Estimates, from a fitted model

Table. ML-estimated fundamental gap [eV].
Na2NbInP2O10 | 3.65
Sn0.35Ge0.65Sb4S7 | 1.55
Rb0.8K0.2H | 4.58
Ta2Pb3S8 | 1.29
GdLiHgS3 | 2.72
Ba3GeSb2Se8 | 1.11
K2C4SBr4 | 3.12
Ge0.05Te0.96Pb0.95S0.04 | 0.33
NaTa2PS10 | 1.95
ScGeSe3 | 1.53
GdNbTiO6 | 3.77
Rb1.4Cs0.6CdTe2 | 2.63
Ca2NiO8V2 | 2.28
tetragonal MnSe2Cl6 (P42/mnm, No. 136) | 2.85
CsTe2Bi | 0.54
BiBr0.1I0.9O | 1.71
orthorhombic PbBr0.26Cl1.74 (Pnma, No. 62) | 4.16
Cu2W8O21 | 1.11
Rb2Sb | 0.62
cubic Al0.9In0.1As (F-43m, No. 216) | 2.21
Na6Li6AlSb5 | 1.30
YbNaP2S5.76Se0.24 | 1.86
TbAgZnN2 | 1.58
RbIn2AgSe4 | 1.51
cubic Cs2Sn0.89In0.1I5.9 (Fm-3m, No. 225) | 1.21
BiOBr0.96Cl0.04 | 2.77
N6Sb4Se | 1.66
Si0.9Ge0.1O2 | 7.74
Tb2Cd3Si3P8 | 1.65
AgErF4 | 5.47
Na2GeS4Cu | 2.40
trigonal Sr2Zn2SSeO2 (P3m1, No. 156) | 2.95